Surrogate-model predictions

- Co2MnSi(110) on PrOI(001): ML-estimated r2SCAN+rVV10 (remark: this method failed a lab check: work of separation) interface separation energy 0.3 J/m2
- BaF2(111) on RbLaSe2(0001): ML-estimated r2SCAN+rVV10 interface separation energy 0.2 J/m2
- PtSb(10-11) on RuO2(100): ML-estimated r2SCAN+rVV10 interface separation energy 1.4 J/m2
- AgInO2(01-12) on La2SiO5(010): ML-estimated r2SCAN+rVV10 interface separation energy 1.3 J/m2
- Na(110) on SrHfO3(010): ML-estimated r2SCAN+rVV10 (remark: this method failed a lab check: work of separation) interface separation energy 0.8 J/m2
- LaGa2(10-12) on BiSe2(100): ML-estimated r2SCAN+rVV10 (remark: this method failed a lab check: work of separation) interface separation energy 2.5 J/m2
- P-1 Nb2Se9(001) on P-4m2 InGaAs2(001) [zincblende (100)]: ML-estimated r2SCAN+rVV10 interface separation energy 0.5 J/m2
- Gd3GaO6(110) on ScAlO3(001): ML-estimated r2SCAN+rVV10 interface separation energy 2.3 J/m2
- sinoite-structured Si2N2O(110) covered by Ga(010): ML-estimated r2SCAN+rVV10 (remark: this method failed its lab check) work of interfacial separation per unit area 1.5 J/m2
- GdTaO4(11-1) on Sr2PdO3(101): ML-estimated r2SCAN+rVV10 interface separation energy 0.9 J/m2
- YCu5(0001) on MgPd(110): ML-estimated r2SCAN+rVV10 interface separation energy 2.8 J/m2
- Pd(111) on Li3PO4(110) (lithiophosphate structure): ML-estimated r2SCAN+rVV10 (remark: this method failed a lab check: a work of adhesion's change between two substrates) work of interfacial separation per unit area 0.7 J/m2
- Fm-3m Pt(111) on Fm-3m Mg2Sn(110): ML-estimated r2SCAN+rVV10 (remark: this method failed a lab check: work of separation) interface separation energy 3 J/m2
- Fm-3m Ir(100) on P-4m2 CdZnTe2(001) [zincblende (100)]: ML-estimated r2SCAN+rVV10 (remark: this method failed a lab check: work of separation) interface separation energy 2.4 J/m2
- R-3 Ba2BiSbO6(11-20) on Pnma SrHfO3(001): ML-estimated r2SCAN+rVV10 interface separation energy 2.6 J/m2
- Fm-3m Li2O(111) on R-3 MgPSe3(0001): ML-estimated r2SCAN+rVV10 interface separation energy 0.3 J/m2
- Pm-3m ThTe(100) on P4/nmm WO3(001): ML-estimated r2SCAN+rVV10 (remark: this method failed a lab check: work of separation) interface separation energy 3.9 J/m2
- B-type pentoxide-structured Nb2O5(111) covered by Fe(110): ML-estimated r2SCAN+rVV10 (remark: this method failed a lab check: a work of adhesion's change between two substrates) work of interfacial separation per unit area 1.6 J/m2
- SiO2(0001) (quartz type) covered by Cu3Au(111): ML-estimated r2SCAN+rVV10 (remark: this method failed a lab check: a work of adhesion's change between two substrates) work of interfacial separation per unit area 0.4 J/m2
- Fm-3m Au(100) on Fm-3m NaH(100): ML-estimated r2SCAN+rVV10 (remark: this method failed a lab check: work of separation) interface separation energy 1.2 J/m2
- C2/m Ni3Sn4(100) on Fm-3m Rh(110): ML-estimated r2SCAN+rVV10 interface separation energy 4 J/m2
- Fm-3m LaTe(100) on Pnma Ba3GeO(010): ML-estimated r2SCAN+rVV10 (remark: this method failed a lab check: work of separation) interface separation energy 0.6 J/m2
- MgPd(110) on CoSb3(110): ML-estimated r2SCAN+rVV10 (remark: this method failed a lab check: work of separation) interface separation energy 1.9 J/m2
- anti-CdI2-structured Ta2C(0001) covered by V(110): ML-estimated r2SCAN+rVV10 (remark: this method has passed no lab check, and failed one on pairs that react) work of interfacial separation per unit area 5.5 J/m2